tetragonal ordered TbSe0.5S0.5 (I41/amd) was studied in ML-DFT-r2SCAN, where its average imaginary part of the interband relative permittivity (800–2500 nm) equals 13.6.